Estimated by a model fitted to DFT

Fm-3m Cu(100) on Pm-3m TbZn(110) | ML-estimated r2SCAN+rVV10 | work of separation 2.8 J/m²
C2/m Al2O3(100) on Fm-3m Na2Se(111) | ML-estimated r2SCAN+rVV10 | work of separation 0.3 J/m²